To the reader: each result here is what a machine-learned model estimates the named functional would give, not a calculation or measurement. Some random noise has been added.

The relaxed work of separation (impurity left on the energetically preferred surface) obtained with ML-estimated r²SCAN for Ba (110) on Ta$_2$Si (112) with boron at a dose of 7.6e14 cm^-2 where the two meet (remark: not checked against measurements) is 2.3 J/m2.
For the S_i–Ta_i center in zincblende SiGe (an ordered alloy), ML-estimated HSE06 gives the pairing energy for neutral defects (> 0 is attractive) as about 0.97 eV.
Property: minimum segregation energy (interface minus semiconductor interior, at the most favourable site); system: nitrogen at an interstitial site at the plane of contact between HfRu and Si (110) (remark: an idealized interface); ML-estimated r²SCAN value: -3.1 eV.
When a pair made of a platinum interstitial and substitutional nickel in cubic C (Fd-3m) is treated with ML-estimated HSE06, the complex binding energy (neutral pair from neutral constituents, > 0 is attractive) is 6.5 eV.
Question: For a vacancy of Ti next to W on Ti's site in rutile TiO2 (P42/mnm), what is the E_bind for neutral defects (isolated defects minus complex) in ML-estimated HSE06? Answer: about 2.7 eV.
For the manganese interstitial adjacent to the arsenic vacancy in zincblende AlAs (F-43m), we find the ML-estimated HSE06 binding energy for neutral defects (positive = bound) to be about 2.30 eV.
When the nickel–niobium complex (Ni_Ga–Nb_i) in GaSb is treated with ML-estimated HSE06, the pairing energy (neutral defects, isolated defects minus complex) is 1.8 eV.
[ML-estimated HSE06] The Eb for neutral defects (energy cost of separating the pair) for the vacancy-Nb pair (V(As)–Nb(B)) in zincblende BAs is 4.38 eV.
For boron at a site normally held by Si at the plane of contact between IrGe and Si (111) (remark: an idealized interface), we find the ML-estimated r²SCAN dopant segregation energy to be 0.1 eV.
In the ML-estimated HSE06 description of Si on Se's site next to interstitial Fe in zinc-blende ZnSe (F-43m), the binding energy for neutral pair from neutral constituents (energy released on pairing) is 3.4 eV.
System: the O$_{Ge}$–Hf$_{Ge}$ complex in Ge; functional: ML-estimated HSE06; complex binding energy (isolated defects minus complex) for neutral pair from neutral constituents: 3.6 eV.
At the ML-estimated r²SCAN level, the segregation energy per dopant atom for an extra sulfur atom between lattice sites where V$_3$Ge meets Si (001) (remark: an idealized interface) is -0.5 eV.
Density functional theory with ML-estimated r2SCAN+rVV10 puts the relaxed separation work (lower of the values for leaving the impurity on the film or on the substrate) for the interface between Sr (111) and Al-terminated V$_2$AlC (0001) containing 5.2 carbon atoms per square nanometre (remark: this method has passed no lab check, and failed one on pairs that react) at 1.7 J/m2.
[ML-estimated r²SCAN] The interface segregation energy for boron substituting for Si located at the Si (001)/HfNi$_2$Si$_2$ (relaxed from COD 1539240) boundary (remark: an idealized interface) is -0.8 eV.
Going by ML-estimated r²SCAN, the segregation energy (best interface site versus semiconductor bulk, negative values favour pile-up) for antimony substituting for Ge located at the Ge (110)/LaGe boundary (remark: an idealized interface) should be -1.3 eV.
Evaluating the complex binding energy for neutral pair from neutral constituents (energy cost of separating the pair) for Mg on Si's site next to Se on Si's site in diamond cubic Si (Fd-3m) with ML-estimated HSE06 gives about 2.6 eV.
Based on ML-estimated HSE06, the vacancy-dopant cluster binding energy (amount by which the neutral cluster lies below all its isolated neutral parts) for a complex of one vacancy and two Be and one Ga on adjoining lattice sites in Ge (germanium) is estimated at about 2.0 eV.
